Estimates from a network trained on simulations for real and hypothetical materials (not simulated directly).

At the ML-r2SCAN meta-GGA level, Pd3Hf2O10 (space group C2/c) shows a mh of 4.1 mₑ.

At the ML-HSE06 hybrid DFT level, the Sn6GeO8(110) surface (space group F-43m) (from the bulk band edges) shows an ionization potential (IP) of 5.26 eV.

According to ML-HSE06 hybrid DFT, the point defect N_O in Co3MgO6 (space group C2) (remark: further charges may be stable) has an ε(-/0) − Ev of 1.72 eV.

At the ML-r2SCAN meta-GGA level, Ac6O8Se (space group R-3) shows a mh of 2.92 mₑ.

According to ML-r2SCAN meta-GGA, H solute in Co at 650 K has a free energy of grain boundary segregation of -0.21 eV.

According to ML-r2SCAN meta-GGA, PmMo6Se8 (space group R-3) has an ωp of 1.30 eV.

According to ML-r2SCAN+D3, Se-Al-As glass (11 at.% Al and 7 at.% As, balance Se) (remark: a learned potential made the glass) has a ΔE_form of -0.13 eV/atom.

At the ML-DFT (PBEsol) level, Ni3PdLa4 (space group I4/mmm) shows an electrical resistivity at 300 K of 25.9 uOhm cm.

According to ML-HSE06 + SOC, CdSe/Al0.0625Ga0.9375As on GaAs(001) (remark: this method failed a lab check) has an Ec(Al0.0625Ga0.9375As) - Ec(CdSe) of 0.65 eV.

At the ML-r2SCAN+rVV10 with HSE06 band edges level, tetragonal ZnSnP2(110)/tetragonal ZnGeAs2(100), lattice match 2 shows an Ev(ZnSnP2) - Ev(ZnGeAs2) of -0.40 eV.

According to ML-r2SCAN meta-GGA, the FeLaB(11-26) surface (space group R-3m) has a surface energy of 1.16 J/m^2.

According to ML-r2SCAN+U on a learned potential's paths, Cd diffusion via vacancies in CdY2O10P2 (space group Pmc2_1) (ion charge: 2, path: the easiest) has a diffusion barrier of 1.52 eV.

According to ML-HSE06 hybrid DFT, the point defect Ni_In in AlInCu2Te4 (space group I-4) (remark: further charges may be stable) has an ε(-/0) − Ev of 0.00 eV.

According to ML-r2SCAN+rVV10, Sr5Si2Te6As10 (space group R3m) (at 300 K) has a lattice thermal conductivity κl in the absence of isotopic disorder of 0.46 W m⁻¹ K⁻¹.

According to ML-r2SCAN meta-GGA, the (001) surface of N4RhAg (space group P4/mmm) has a H adsorption energy (r2SCAN) of 0.03 eV.

At the ML-r2SCAN meta-GGA level, Sn2Pt2Ca (space group P2_1/m) shows a predicted electronic band gap of 0.00 eV.

According to ML-r2SCAN+rVV10, the (10-11) surface of CsCeS2 (space group R-3m) has a surface energy of 0.60 J/m^2.

At the ML-HSE06 + SOC level, the GaAsSb (Sb fraction 0.875)–Al0.4375Ga0.5625As0.125Sb0.875 heterointerface grown on AlAs0.55Sb0.45(001) (remark: this method failed a lab check) shows an Ev(GaAs0.125Sb0.875) - Ev(Al0.4375Ga0.5625As0.125Sb0.875) of 0.19 eV.

At the ML-r2SCAN meta-GGA level, the InFe3(001) surface (space group Pmmn) shows a surface energy of 1.27 J/m^2.

According to ML-r2SCAN meta-GGA, the Zn3B2N4(0001) surface (space group P6_3/mmc) has an ionization potential (IP) of 4.68 eV.

According to ML-r2SCAN meta-GGA, K solute in Ag at 800 K has a free energy of grain boundary segregation of -0.79 eV.

According to ML-r2SCAN+rVV10, Te-Sb-As-Si glass (26 at.% Sb, 18 at.% As and 2 at.% Si, balance Te) (remark: a learned potential made the glass) has a Young's modulus (Y) of 20.8 GPa.

At the ML-r2SCAN+rVV10 level, Rb3SmSb2S8 (space group P-42m) shows an electron band mass of 0.86 mₑ.

According to ML-HSE06 + SOC, the In0.625Ga0.375As0.9375P0.0625–In0.875Ga0.125As0.4375P0.5625 heterointerface grown on In0.6875Al0.3125P(110) (remark: this method failed a lab check) has an Ev(In0.625Ga0.375As0.9375P0.0625) - Ev(In0.875Ga0.125As0.4375P0.5625) of 0.20 eV.

According to ML-r2SCAN+U, TiI3O9 (space group Cc) has a bulk modulus K of 34.5 GPa.

According to ML-r2SCAN+U, AlMnTlF6 (space group Imma) has an electron band mass of 1.11 mₑ.

According to ML-HSE06 hybrid DFT, Fe3MnBi4O14 (space group R-3m) has a predicted electronic band gap of 1.04 eV.

According to ML-HSE06 + SOC, the InAlP (In fraction 0.5625)–Si0.21875Ge0.6875Sn0.09375 heterointerface grown on Si0.875Sn0.125(110) (remark: this method failed a lab check) has an Ec(Si0.21875Ge0.6875Sn0.09375) - Ec(In0.5625Al0.4375P) of -0.19 eV.

According to ML-r2SCAN+rVV10, averaged at 300 K, TiGe2O6 (space group P4_2/mnm) has a mean hole effective mass mh* of 1.52 mₑ.

At the ML model of a dielectric-dependent hybrid + SOC level, the La0.5Bi0.5AlO3–KTaO3 heterointerface grown on SrTiO3(001) (remark: this method failed a lab check) shows an Ec(KTaO3) - Ec(La0.5Bi0.5AlO3) of -0.86 eV.

According to ML-r2SCAN+D4, TiHfNa4N4 (space group P-3m1) has a bulk modulus K of 62 GPa.

According to ML-r2SCAN meta-GGA, KLaSe2 (space group C2/m) has a bulk modulus K of 33.4 GPa.